Surrogate-model predictions

compound & symmetry & case & functional & result \\
\hline
α-Al2O3 & R-3c & N_O-Sb_Al complex & surrogate HSE06 & binding energy evaluated at mid-gap 2.22 eV \\
monoclinic ZrO2 & P21/c & complex of an oxygen atom occupying a zirconium site and interstitial potassium & ML-estimated HSE06 & pair binding energy at total charge -4 2.44 eV \\